| Formula | Space group | Functional | Remark | Result |
|---|---|---|---|---|
| W(110) on Bi2O3(−101) (bismite structure) | - | ML-r²SCAN+rVV10 with HSE06 band edges | - | n-type barrier height 1.3 eV |
| cadmium selenide (0001)–ScZn₁₂ interface | - | ML-r²SCAN with HSE06 band edges | this method failed a lab check | n-type barrier height -0.3 eV |
| Ti–Hf–Al–O glass (24.9 at.% Ti, 7.1 at.% Hf, 1.7 at.% Al and 66.4 at.% O) | - | ML-r2SCAN meta-GGA | a learned potential made the glass | static dielectric constant 26 |
| Sc–Si–Ti–O–N glass (20.6 at.% Sc, 13.9 at.% Si, 5.2 at.% Ti, 42.8 at.% O and 17.5 at.% N) | - | ML-r2SCAN meta-GGA | a learned potential made the glass | predicted E_gap (incl. tail states) 2.5 eV |
| Pm-3m Ti3AlC(110) on Pmn21 Cu2ZnSiS4(010) | - | ML-r²SCAN+rVV10 with HSE06 band edges | this method failed a lab check | n-type barrier height 1.3 eV |
| C₇H₆CuIN₄ | P1̄ | ML-HSE06 hybrid DFT | - | predicted energy gap 2.6 eV |
| La₂PdIr₄Si₃ | P4̄m2 | ML-r2SCAN meta-GGA | - | free-carrier plasma frequency 3.1 eV |
| LaMg₂Pd₂ | I4/mmm | ML-GGA-PBEsol | - | electron-phonon resistivity at 300 K 19 μΩ cm |